Please note that all values here are machine-learned estimates of the indicated method's results, not actual calculations or measurements. Some random noise has been added.

Evaluating the segregation energy for the Nb interstitial at the interface between Cr3Si (A15) and Si (100) (remark: an idealized interface) with ML-estimated DFT (r2SCAN) gives -2.16 eV.
[ML-estimated DFT (r2SCAN)] The dopant segregation energy for ZrGe (FeB type) on SiGe (100) with Sb on the Si sublattice at the interface (remark: an idealized interface) is about -1.26 eV.
Note on Mo at an interstitial site at the TiNi2Ga/Si (100) interface (remark: an idealized interface): interface segregation energy (referenced to the dopant inside the semiconductor, negative if the best interface site attracts it) with ML-estimated DFT (r2SCAN) is -2.6 eV.
The interfacial segregation energy for interstitial F located at the Si (100)/alpha-FeSi2 boundary (remark: an idealized interface), according to ML-estimated DFT (r2SCAN), is -2.8 eV.
Next is an interface between Pt3Ga (relaxed from COD 1523390) and Si (100) containing the Ge-on-Si substitution (remark: an idealized interface), where ML-estimated DFT (r2SCAN) puts the segregation energy (negative when the best interface site is more stable than a site inside the semiconductor) at about -0.3 eV.
As for the Be-on-Si substitution sitting between the VCoSi (relaxed from COD 8102916) film and the SiGe (110) surface (remark: an idealized interface), the interface segregation energy (lowest-energy interface site minus semiconductor bulk site) with ML-estimated DFT (r2SCAN) comes out at -1.2 eV.
Modelling Mg on a host lattice site sitting between the Nb6C5 film and the Si (111) surface (remark: an idealized interface) with ML-estimated DFT (r2SCAN), one finds that the minimum segregation energy (interface minus semiconductor interior, at the most favourable site) is -3.7 eV.
Checked the ML-estimated DFT (r2SCAN) segregation energy (energy change on moving the dopant from inside the semiconductor to its most stable interface site) for Cu at an interstitial site at the interface between W5Si3 and Si (111) (remark: an idealized interface) and got about -1.63 eV.
